Values estimated by a neural network for materials that may not exist (not first-principles results).

Within ML-r2SCAN+rVV10 with HSE06 band edges, orthorhombic BaGeO₃(001) deposited on trigonal SiO₂(10-11), coincidence cell 3 is found to have a hole barrier from BaGeO₃ into SiO₂ of 1.15 eV.